Estimates for ideal, clean interfaces

ML-r²SCAN+rVV10 run on Ta3Al2C (100) on top of MgCu2 (100) finished: work of separation (WoS) = 3.57 J/m2